These calculated values have been blurred a little, so none is exact

At the approximate DFT (r2SCAN) level, Ti_i diffusion in bulk 2H-tungsten diselenide (charge state +1, unpaired electrons: 3) shows a ΔEm for migration in the (0 0 1) plane of 0.85 eV.
According to approximate DFT (r2SCAN), Si migration by the vacancy mechanism in TiC (space group Fm-3m) (rock-salt, on Ti's site, paired with a vacancy of Ti) (remark: The C atoms round a vacancy of Ti can bond to each other in many ways, of which a search meets only some) has a three-dimensional migration energy of 5.57 eV.
According to approximate hybrid DFT (HSE06), F migration by the interstitial mechanism in TiO2 (space group I41/amd) (anatase, charge -1) has a three-dimensional migration energy of 0.09 eV.
At the approximate DFT (r2SCAN) level, Co migration by the vacancy mechanism in Cu (space group Fm-3m) (fcc, on Cu's site, paired with a vacancy of Cu) shows a three-dimensional migration energy of 0.86 eV.